Machine-learning estimates, not calculations

Formula & Symmetry & Case & Method & Remark & Result \\
\hline
3C-SiC & F-43m & O on C's site next to Sn on Si's site & ML-predicted HSE06 & shallow levels aren't counted & +1/0 thermodynamic level (from VBM) 1.85 eV \\
hexagonal La2O3 & P-3m1 & Ga on O's site next to Sr on La's site & ML-estimated HSE06 & shallow levels aren't counted & ε(+4/+2) above the valence band maximum 2.29 eV \\
monoclinic ZrO2 & - & carbon in place of one oxygen atom paired with a potassium atom at an interstitial site & ML-predicted HSE06 & shallow levels aren't counted & +7/+5 thermodynamic level (from VBM) 2.26 eV \\
β-Ga2O3 & - & Ta on the Ga sublattice in the first coordination shell of Be substituting for Ga & ML-HSE06 & shallow levels aren't counted & transition level above valence band (+2/+1) 0.35 eV \\
hafnon (HfSiO4) & - & nearest-neighbour pair of Y occupying one Hf site and an interstitial Be atom & estimated HSE06 & shallow levels aren't counted & E(+1/-1) − E_VBM 5.35 eV \\
monoclinic HfO2 & - & nearest-neighbour configuration of the Co interstitial and an empty Hf lattice site & estimated HSE06 & shallow levels aren't counted & -3/-4 charge-state transition energy above the VBM 5.2 eV \\
wurtzite AlN & P63mc & B_Al-Mn_Al pair & estimated HSE06 & shallow levels aren't counted & position of the +1/0 level above the VBM 1.39 eV \\
InGaZnO4 & P2/m & nearest-neighbour configuration of As substituting for Ga and Be at a site normally held by In, an ordered alloy & ML-HSE06 & shallow levels aren't counted & ε(+2/+1) above the valence band maximum 0.2 eV \\